- a-Ga2O3/GaSb insulator-semiconductor interface: ML-r²SCAN with hybrid band edges (remark: a learned potential made the glass; this method failed a lab check) electron barrier 0.01 eV
- film of Ag(111) on Nb2C(0001): ML-r²SCAN+rVV10 (remark: this method failed a lab check) work of separation 3.21 J/m²
- α-Li2O, substitutional vanadium on the Li site: ML-r²SCAN with HSE06 band edges (remark: further charges may be stable) transition level above valence band (+1/0) 4.93 eV
- (001)-oriented MnRh6Ge3 surface (#11): ML-DFT-r2SCAN adsorption energy of HCOO by r2SCAN -1.55 eV
- ZrN(100)/1L-PtSe2 contact: ML-r²SCAN+rVV10 with HSE06 band edges (remark: this method failed a lab check) electron barrier 0.67 eV
- Mg0.1875Zn0.8125O/Mg0.1875Cd0.25Zn0.5625O on GaN(0001): ML-HSE06+SOC (remark: this method failed a lab check) hole barrier from the first layer into the second -0.04 eV
- InTe (R3m), Al on Te's site: ML-r²SCAN+rVV10 with HSE06 band edges (remark: further charges may be stable) transition level above valence band (0/-1) 0.12 eV
- amorphous 55Y2O3-45SiO2 (mol%): an ML model of a learned potential density 4.49 g/cm³
- amorphous Zr63Hf26Bi11 oxide: ML-r²SCAN+rVV10 (remark: a learned potential made the glass) formation energy -3.47 eV/atom
- Cd2AsCl2 (#14), substitutional Hg on the Cl site: ML-DFT-HSE06 (remark: further charges may be stable) transition level above valence band (0/-1) 0.80 eV
- LiAlO2 (#36): ML-r²SCAN+U predicted band gap 5.42 eV
- C7H8N2O2 (#9): ML-DFT-HSE06 predicted band gap 3.65 eV
- SrPoF7 (R3), at 300 K: ML-DFT-r2SCAN isotopically pure lattice thermal conductivity 0.75 W/(m K)
- Cs4Ti3SiB4O16 (I-42m): ML-DFT-r2SCAN hole mass 6.3 m_e
- ScMo on amorphous HfO2: ML-DFT-r2SCAN (remark: a learned potential made the glass; this method failed a lab check) effective work function 3.35 eV
- Ir7B3 (#186): ML-r²SCAN, quasi-harmonic to first order mean linear thermal expansion at 300 K by r2SCAN 6.8 10⁻⁶/K